Estimates, from a fitted model

Columns: ML-estimated band gap [electronvolts]; ML-estimated thermal conductivity [W m⁻¹ K⁻¹]; ML-estimated static dielectric constant; ML-estimated optical dielectric constant; ML-estimated Hill shear modulus [GPa]
Ag2GePbS4 (I-42m, no. 121): 1.78 0.390 21.0 7.7 14
RbInTe2O6: 3.93 1.28 12.1 3.66 22
Cu4As2Cl3: 1.85 0.78 10.9 6.6 17
Ga3Te2.17Se0.83: 1.56 5.6 10.6 8.4 17
Gd1.39Al0.61Se3: 2.11 1.01 15.8 7.2 27
BaZnGeSe3.2S0.8: 2.69 0.95 9.7 5.5 18
PrB66: 0.93 62 11.5 8.6 170
Dy3SiAgSe7 (P6_3, no. 173): 2.04 0.73 15.3 7.3 30
Te2Pt0.4Mo2.6Se7Br10: 1.36 0.73 9.1 6.7 7.9
In0.05TePb0.95: 0.35 1.65 361 31.0 22
MnZnGa2S5: 3.15 2.87 9.3 5.4 25
AgH2PS4: 3.07 0.78 7.6 4.72 9
Ca5La4Ti6Al2O26: 3.70 1.70 68 4.70 80
Li2.82As0.7Se0.18: 2.19 2.45 12.1 6.0 31
Ga6H: 1.18 21.2 23.1 15.4 29
Er3BS3O3: 2.69 2.31 15.6 5.3 47
Tb4TiSe3.68S0.32O4: 0.34 1.52 27.0 7.0 39
Rb2AgBi0.92Sb0.08Br6: 2.09 0.355 13.2 4.66 8
InTeCl: 2.37 1.08 11.2 5.7 10
LiIn2Ag7As2S12: 1.71 0.363 10.8 6.2 14
Ag4PbSe3: 0.61 0.258 28.7 12.7 14
AlSmSe3: 2.06 0.85 15.5 6.8 26
MgFe3S4: 0.85 3.11 17.6 9.2 30
Sm4Si3Te6O6: 1.81 1.91 13.9 6.4 24
RbSmSiSe4: 2.60 0.85 10.8 5.3 13
Ta2Tl4O11 (P-1, no. 2): 2.39 3.15 27.6 5.5 53
Si0.2Te0.06Pb0.94Se0.8: 0.75 0.452 62 14.4 14
W0.53Nb0.47O3: 3.07 3.69 34.0 4.40 34
RbCdSb0.25As0.75: 0.39 1.32 13.5 9.0 16
Al0.02CdTe0.98: 1.53 3.63 10.4 7.3 14
RbCa(WO4)2: 4.36 2.06 9.5 3.52 27
Cs2LiBiCl6: 3.47 0.393 12.7 3.33 10